Learned estimates of DFT results for real and hypothetical materials (not first-principles results)

| Formula | Symmetry | Case | Method | Remark | Result |
|---|---|---|---|---|---|
| intermetallic Y8Al8GaSn7 (210) surface | Pmma, no. 51 | - | ML-GGA-PBEsol | - | work function φ 3.91 eV |
| titanium gallium silicide (Ti3Ga4Si2) | P4/nmm, no. 129 | (001) surface plane | ML-BEEF-vdW, on RPBE's structures | - | E_ads(S) from BEEF-vdW -1.20 eV |
| BaGaF5 | P212121 | Mn on Ga's site, in the growth that favours it most | ML-r2SCAN with HSE06 band edges | further charges may be stable | formation energy with the Fermi level at midgap -0.29 eV |
| bilayer of YCCl | - | - | ML-r2SCAN+rVV10 | this method failed a lab check | work of separation 0.224 J m⁻² |
| film of CrB-type TaB(010) on cubic SrS(100) | - | - | ML-r2SCAN+rVV10 with HSE06 band edges | this method failed a lab check | n-SBH 0.21 eV |
| amorphous N42Si37H21 at 2.261 g/cm³ | - | - | ML-r²SCAN | a learned potential made the glass | DC dielectric constant 6.36 |
| Zn3Ag7P44Pt14 | P1 | - | ML-r²SCAN | - | formation enthalpy -0.40 eV atom⁻¹ |
| a-HfSiO4–Mn3Al interface | - | - | ML-r²SCAN | a learned potential made the glass; this method failed a lab check | eWF 4.11 eV |
| C18H12 | I4_1md, no. 109 | carriers: holes | ML-HSE06 with spin-orbit coupling where it matters, averaged at 300 K, over all directions | - | direction-averaged hole mass from HSE06 1.93 mₑ |
| LaIr | Cmcm | (010) surface | ML-BEEF-vdW, on RPBE's structures | - | E_ads(O) from BEEF-vdW -1.11 eV |
| tetragonal ZnSnP2(100) on hexagonal MoSe2(0001) | - | - | ML-r2SCAN+rVV10 with HSE06 band edges | - | valence band offset Ev(ZnSnP2) − Ev(MoSe2) -0.12 eV |
| a-SiO2–Zn3Sb interface | - | - | ML-r²SCAN | a learned potential made the glass | unrelaxed work of separation 0.16 J m⁻² |